# Neural-network predictions for known or invented materials (not calculations)

Calculations on the Al_Sn defect in stannite Ag₂CdSnS₄ with ML-r2SCAN+rVV10 with HSE06 band edges (remark: further charges may be stable) yield a trap level E_t − E_v (0/-) of 0.09 eV.

With ML-r2SCAN meta-GGA, we obtain for PbYbF₇ (P2₁) an average electron effective mass of 17.6 m₀.

With ML-r2SCAN+rVV10 with HSE06 band edges, we obtain for the orthorhombic ZnSiN₂ (100)/antifluorite Na₂Te (110) heterojunction a ΔE_v (film relative to the substrate) of -1.03 eV.

Calculations on the (0001) surface of Ta6Cr (R-3) with ML-r2SCAN+rVV10 yield a workfunction of 4.06 eV.

With ML-r2SCAN+rVV10, we obtain for a-AsTeSe (atomic ratio As:Te:Se = 26:18:56) (remark: a learned potential made the glass) a density of 4.69 g cm⁻³.

With ML-r2SCAN meta-GGA, we obtain for TiPtNiIr (Cmce) a plasma energy ħω_p of 3.83 eV.

Calculations on RbNdTe₄ (P4/nbm) with ML-r2SCAN+rVV10 (remark: without LO-TO splitting) yield a highest phonon wavenumber at q = 0 (without LO–TO splitting) of 182 cm⁻¹.

With ML-HSE06 on a learned potential's paths, we obtain for arsenic vacancy diffusion in Tl₂SnAs₂O₆ (P3̄m1) (ion charge: 2, path: the easiest) a diffusion energy barrier of 1.36 eV.

With ML-r2SCAN+rVV10 with HSE06 band edges, we obtain for 1L-GaTe on a NbC (100) electrode (remark: this method failed a lab check) a Schottky barrier Φ_n of 0.30 eV.

Calculations on LaTm₅GaSb₅ (Cccm) with ML-r2SCAN+rVV10 yield a rigidity modulus of 40.5 GPa.

Calculations on the ScAu/ZnS (110) interface with ML-r2SCAN meta-GGA yield an interfacial energy of -0.79 J/m².

Calculations on the orthorhombic BeSiN₂ (010)/HgCdS₂ (112) (P4̄m2) [zincblende (110)] heterojunction, lattice match 2 with ML-r2SCAN+rVV10 with HSE06 band edges yield a ΔE_v (film relative to the substrate) of -1.22 eV.

Calculations on Mg24Zr3Sc2N22 (Ibam) (temperature: 300) with ML-r2SCAN meta-GGA yield an average LTC at 300 K excluding isotope scattering, from r2SCAN Boltzmann transport calculations of 7.1 W/(m K).

With ML-r2SCAN+rVV10 with HSE06 band edges, we obtain for the rhombohedral RbLuS₂ (0001)/orthorhombic MgSiN₂ (010) heterojunction a ΔE_v (film relative to the substrate) of 3.68 eV.

With an ML model of a dielectric-dependent hybrid with spin–orbit coupling, we obtain for KNbO₃/K₀.₅Na₀.₅Ta₀.₅Sb₀.₅O₃ on a (001) CaTiO₃ substrate (remark: this method failed a lab check) a ΔE_c (second layer relative to the first layer) of 2.12 eV.

Calculations on Co2GdTeO6 (C2/m) with ML-r2SCAN+U (remark: without LO-TO splitting) yield a highest phonon wavenumber at q = 0 (without LO–TO splitting) of 712 cm⁻¹.